Machine-learning estimates, not calculations

When rhombohedral NdAlO$_3$(10-14) covered by monoclinic ZrSe$_3$(001) is calculated with ML-predicted r2SCAN+rVV10, the interface separation energy is 0.5 J/m2.
When orthorhombic RuSb$_2$(101) covered by tetragonal V$_5$Si$_3$(110) is calculated with ML-predicted r2SCAN+rVV10 (remark: this method failed a lab check: work of separation), the interface separation energy is 3.3 J/m2.
We ran ML-predicted r2SCAN+rVV10 on P6/mmm TaB2(0001) on Immm Nb3B4(001) and found that its interface separation energy is 5 J/m2.
We ran ML-predicted r2SCAN+rVV10 on tetragonal Ta$_4$N$_5$(100) covered by monoclinic Nb$_6$C$_5$(110) and found that its interface separation energy is 2.8 J/m2.
We ran ML-predicted r2SCAN+rVV10 on orthorhombic CsO(010) covered by trigonal MgI$_2$(01-11) and found that its interface separation energy is 0.6 J/m2.
When orthorhombic LiC(011) covered by fcc Pd(110) is calculated with ML-predicted r2SCAN+rVV10 (remark: this method failed a lab check: work of separation), the interface separation energy is 2 J/m2.
When Fm-3m Co2FeSi(111) on I41md NbP(001) is calculated with ML-predicted r2SCAN+rVV10, the interface separation energy is 4.7 J/m2.
We ran ML-predicted r2SCAN+rVV10 on C15 YPt$_2$(100) covered by marcasite-type NiSb$_2$(010) and found that its interface separation energy is 2.4 J/m2.
When rhombohedral KNdS$_2$(10-11) covered by hexagonal Tm(0001) is calculated with ML-predicted r2SCAN+rVV10 (remark: this method failed a lab check: work of separation), the interface separation energy is 1.2 J/m2.
When Re(0001) on Re-ended ReB2(0001) (rhenium diboride structure) is calculated with ML-predicted r2SCAN+rVV10 (remark: this method has passed no lab check, and failed one on pairs that react), the work of interfacial separation per unit area is 5.9 J/m2.
We ran ML-predicted r2SCAN+rVV10 on the Ca(001)/MgF$_2$(110) (rutile type) interface (remark: this method failed a lab check: a work of adhesion's change between two substrates) and found that its work of interfacial separation per unit area is 0.6 J/m2.
When Rh(001) on Ta-ended Ta2N(0001) (ε-Fe2N structure) is calculated with ML-predicted r2SCAN+rVV10 (remark: this method has passed no lab check, and failed one on pairs that react), the work of interfacial separation per unit area is 7 J/m2.
When benitoite-type BaTiSi$_3$O$_9$(0001) covered by cubic Ca(111) is calculated with ML-predicted r2SCAN+rVV10 (remark: this method failed a lab check: work of separation), the interface separation energy is 1.7 J/m2.
When hexagonal NdGa$_2$(0001) covered by hexagonal Ru(10-10) is calculated with ML-predicted r2SCAN+rVV10, the interface separation energy is 4.2 J/m2.
We ran ML-predicted r2SCAN+rVV10 on P4/mmm MnIr(110) on R-3m CdCN2(01-12) (remark: this method failed a lab check: work of separation) and found that its interface separation energy is 1.5 J/m2.
When P63/mmc Ti2GaC(0001) on R-3m AgScO2(01-12) is calculated with ML-predicted r2SCAN+rVV10 (remark: this method failed a lab check: work of separation), the interface separation energy is 3.5 J/m2.